Machine-learning estimates, not calculations

ML-r²SCAN+rVV10 run on Hf₂Si (001)/BaNb₄O₆ (001) interface finished: work of separation = 3 J/m²
ML-r²SCAN+rVV10 run on Pt (110)/hexagonal CdS (112̄0) interface (remark: this method failed a lab check: work of separation) finished: work of separation = 1.94 J/m²
ML-r²SCAN+rVV10 run on YIr₂ (100)/SrSn₂As₂ (0001) interface finished: work of separation = 1.85 J/m²
ML-r²SCAN+rVV10 run on HoHg (110)/Rb₂Te (110) interface (remark: this method failed a lab check: work of separation) finished: work of separation = 0.66 J/m²
ML-r²SCAN+rVV10 run on interface between Na (110) and Ti-terminated Ti₃SiC₂ (0001) (remark: this method has passed no lab check, and failed one on pairs that react) finished: work of separation = 1.29 J/m²
ML-r²SCAN+rVV10 run on interface between Ba (110) and NiSi₂ (111) (remark: this method has passed no lab check, and failed one on pairs that react) finished: work of separation = 1.96 J/m²
ML-r²SCAN+rVV10 run on GaSb (110)/Ca₂Ta₂O₇ (110) interface finished: work of separation = 0.42 J/m²
ML-r²SCAN+rVV10 run on P4/mmm TiAl(001) on C2/m TiO(20-1) finished: work of separation = 3.19 J/m²
ML-r²SCAN+rVV10 run on Fe (110)/BeSe (111)A interface (remark: this method failed a lab check: work of separation) finished: work of separation = 1.53 J/m²
ML-r²SCAN+rVV10 run on Sn (100)/La₁₀Si₈O₃ (101̄0) interface finished: work of separation = 1.62 J/m²
ML-r²SCAN+rVV10 run on SrPd₅ (101̄0)/YB₆ (110) interface finished: work of separation = 3.3 J/m²
ML-r²SCAN+rVV10 run on SrTiO₃ (100)/SiSe₂ (010) interface finished: work of separation = 0.36 J/m²
ML-r²SCAN+rVV10 run on ZrMo₂ (111)/La₂GeI₂ (0001) interface (remark: this method failed a lab check: work of separation) finished: work of separation = 0.83 J/m²
ML-r²SCAN+rVV10 run on GaP (110)/CdTe (110) interface finished: work of separation = 0.59 J/m²
ML-r²SCAN+rVV10 run on NiSb₂ (010)/CdP₂ (100) interface (remark: this method failed a lab check: work of separation) finished: work of separation = 0.89 J/m²
ML-r²SCAN+rVV10 run on Pm-3m NdZn(110) on Fd-3m YRh2(110) finished: work of separation = 3.33 J/m²
ML-r²SCAN+rVV10 run on MgPd (110)/Bi (011̄2) interface finished: work of separation = 1.44 J/m²
ML-r²SCAN+rVV10 run on PdGa (100)/ZnWO₄ (010) interface (remark: this method failed a lab check: work of separation) finished: work of separation = 0.79 J/m²
ML-r²SCAN+rVV10 run on Pm-3n V3Sb(110) on Pm-3m LaPd3(100) finished: work of separation = 4.56 J/m²
ML-r²SCAN+rVV10 run on CoPt (001)/α-W (110) interface finished: work of separation = 6.08 J/m²
ML-r²SCAN+rVV10 run on KH (110)/cubic SrZrO₃ (110) interface finished: work of separation = 0.9 J/m²
ML-r²SCAN+rVV10 run on ThS₂ (001)/hexagonal CdSe (112̄0) interface finished: work of separation = 0.53 J/m²
ML-r²SCAN+rVV10 run on Ta₅N₆ (101̄0)/HoMg (100) interface finished: work of separation = 4.47 J/m²
ML-r²SCAN+rVV10 run on PdAs₂ (100)/SrSe (100) interface (remark: this method failed a lab check: work of separation) finished: work of separation = 0.6 J/m²
ML-r²SCAN+rVV10 run on P4/mbm Hf3Ge2(110) on Pnma Ni2Si(100) finished: work of separation = 4.38 J/m²
ML-r²SCAN+rVV10 run on Mo₅Si₃ (110)/YbPd (111) interface finished: work of separation = 3.42 J/m²
ML-r²SCAN+rVV10 run on CuGaS₂ (101)/BaSiF₆ (112̄0) interface finished: work of separation = 0.25 J/m²
ML-r²SCAN+rVV10 run on P-6m2 NbN(10-10) on Pm-3m BaSnO3(110) (remark: this method failed a lab check: work of separation) finished: work of separation = 1.54 J/m²
ML-r²SCAN+rVV10 run on interface between Co (0001) and C-terminated W₂C (110) (remark: this method has passed no lab check, and failed one on pairs that react) finished: work of separation = 3.54 J/m²
ML-r²SCAN+rVV10 run on Lu (0001)/Cu (111) interface finished: work of separation = 3.51 J/m²
ML-r²SCAN+rVV10 run on Fm-3m BaF2(110) on F-43m AlSb(110) finished: work of separation = 0.95 J/m²
ML-r²SCAN+rVV10 run on monoclinic MoO₂ (101̄)/Ba₂ZnN₂ (110) interface (remark: this method failed a lab check: work of separation) finished: work of separation = 1.16 J/m²